{"formula": "In0.5Ga0.5As/AlAs0.125P0.875 heterojunction, pseudomorphic on GaAs(001)", "xc": "ML-HSE06+SOC", "remark": "this method failed a lab check", "VBM of the first layer relative to the second layer [eV]": 1.02}
{"formula": "GaN/Mg0.25Cd0.125Zn0.625O heterojunction, pseudomorphic on ZnO(10−10)", "xc": "ML-HSE06+SOC", "remark": "this method failed a lab check", "VBM of the first layer relative to the second layer [eV]": 0.20}
{"formula": "In0.5Al0.125Ga0.375P/In0.0625Al0.3125Ga0.625As on GaAs(001)", "xc": "ML-HSE06+SOC", "remark": "this method failed a lab check", "VBM of the first layer relative to the second layer [eV]": -0.40}
{"formula": "Zn0.75Mg0.25Se0.625Te0.375/Hg0.375Zn0.625Se0.4375Te0.5625 heterojunction, pseudomorphic on CdS0.5625Te0.4375(001)", "xc": "ML-HSE06+SOC", "remark": "this method failed a lab check", "VBM of the first layer relative to the second layer [eV]": -0.34}
{"formula": "In0.1875Al0.8125Sb/Cd0.75Mg0.25S0.5Se0.5 heterojunction, pseudomorphic on GaSb(001)", "xc": "ML-HSE06+SOC", "remark": "this method failed a lab check", "VBM of the first layer relative to the second layer [eV]": 1.62}
{"formula": "In0.625Ga0.375P/AlAs0.875P0.125 heterojunction, pseudomorphic on GaAs(001)", "xc": "ML-HSE06+SOC", "remark": "this method failed a lab check", "VBM of the first layer relative to the second layer [eV]": 0.18}
{"formula": "CdS0.75Te0.25/In0.6875Ga0.3125As heterojunction, pseudomorphic on InP(001)", "xc": "ML-HSE06+SOC", "remark": "this method failed a lab check", "VBM of the first layer relative to the second layer [eV]": -0.64}
{"formula": "In0.375Ga0.625As0.125Sb0.875/In0.0625Ga0.9375Sb on GaSb(001)", "xc": "ML-HSE06+SOC", "remark": "this method failed a lab check", "VBM of the first layer relative to the second layer [eV]": 0.02}
{"formula": "InAs0.6875P0.3125/In0.375Al0.625As heterojunction, pseudomorphic on InP(001)", "xc": "ML-HSE06+SOC", "remark": "this method failed a lab check", "VBM of the first layer relative to the second layer [eV]": 0.26}
{"formula": "GaAs0.625Sb0.375/ZnSe heterojunction, pseudomorphic on GaAs(001)", "xc": "ML-HSE06+SOC", "remark": "this method failed a lab check", "VBM of the first layer relative to the second layer [eV]": 1.48}
{"formula": "In0.3125Al0.6875As0.6875P0.1875Sb0.125/CdSe heterojunction, pseudomorphic on InAs(110)", "xc": "ML-HSE06+SOC", "remark": "this method failed a lab check", "VBM of the first layer relative to the second layer [eV]": 0.83}
{"formula": "Si0.875Ge0.125/Sn heterojunction, pseudomorphic on MgS(110)", "xc": "ML-HSE06+SOC", "remark": "this method failed a lab check", "VBM of the first layer relative to the second layer [eV]": -0.58}